# Properties predicted by machine learning for real and hypothetical materials (not simulated directly)

* MnGeF₃ [C2, no. 5]: ML-r²SCAN+rVV10 hole effective mass 2.1 m0